Estimates, from a fitted model

For each compound: ML-estimated band gap [electron-volts]; ML-estimated high-frequency dielectric constant; ML-estimated total thermal conductivity [W/(cm K)]
Cr₀.₆₁₆₄Ir₀.₀₅₃₆Se₂: 0.55 12.2 0.020
Ba₃V₁.₉₇Co₀.₀₃O₈: 2.55 3.61 0.018
Mg₀.₈₈Mn₀.₁₂SiN₂: 4.26 3.97 0.13
Sr2FeSnS5: 1.26 6.2 0.012
PrPb₆ClO₇: 2.54 5.2 0.010
Ca₀.₇₅Ba₀.₂₅As: 0.68 8.1 0.015
BiS4Ta: 1.00 11.7 0.014
SnTe₅: 0.38 27.5 0.047
Cr₆Ag₈SnTe₉Se₆: 0.28 13.1 0.0039
In₂Ag₂TeS₃: 1.60 6.7 0.0075
Mg₀.₉₁₀₈Mn₀.₀₀₉₂Ga₂O₄: 5.23 3.31 0.12
BiOBr₀.₉₆I₀.₀₄: 2.51 6.4 0.009
Li₂NiGe₃S₈: 2.20 5.3 0.018
Ca₀.₁Sn₀.₉S: 1.21 12.8 0.0077
Fe1.86Co0.14O3: 2.09 6.5 0.09
BaBiSeO: 1.07 8.8 0.010
Cs₂Co₀.₄Cu₀.₆S₂: 2.08 3.82 0.0064
Sr0.03Ca0.97Cl2O4 (Ccce): 3.73 3.08 0.019
Ba1.8Sr0.2NiMoO6: 2.18 4.79 0.030
Mg₄.₈₆GaPb₀.₁₄O₇: 4.20 3.08 0.072
Eu₂OSe₆Ti₂Zn: 1.00 9.0 0.008
Nd₆CuAg₂Sn₄S₁₉: 1.59 7.7 0.008
Cs₂SnI₅.₈₁Br₀.₁₉: 1.29 4.56 0.0039
Pb₀.₆₇Sr₀.₃₃S: 1.76 9.0 0.010